Approximate values from a learned model for possibly hypothetical materials (not calculations).

BaPd2InSi in P4/nmm was studied in ML-r²SCAN, where its bandwidth of hyperbolic dispersion equals 0.000 eV. Within ML-r²SCAN, CaFe₃Pd₄ in P4/mmm is found to have a bandwidth of hyperbolic dispersion of 0.000 eV.